Surrogate-model predictions

[estimated r2SCAN meta-GGA] hafnia (HfO₂) in Pca2₁, Cr hopping between interstitial positions, polar orthorhombic, q = +1: migration barrier = 2.66 eV
[ML-predicted HSE06 hybrid DFT] monoclinic zirconium dioxide, B_Zr–Ta_Zr complex: association energy for Fermi energy at the conduction band edge (positive means attraction) = 0.34 eV